amorphous Co66Zr21Si13 | ML-DFT-r2SCAN (remark: a learned potential made the glass; the modulus is about 15% above a fully relaxed glass's) | Young modulus: 144 GPa
amorphous 67.1SnO2–19.8Ga2O3–13.2BaO (mol%) | ML-r2SCAN+rVV10 (remark: a learned potential made the glass) | ΔEf: -1.93 eV per atom
Mo3Si on top of 4H-SiC (0001) | ML-r2SCAN with HSE06 band edges (remark: this method failed a lab check) | n-SBH: 1.18 eV
Al2O3 with a crystalline MoTaN2 overlayer | ML-DFT-r2SCAN (remark: a learned potential made the glass) | unrelaxed work of separation: 1.25 J/m²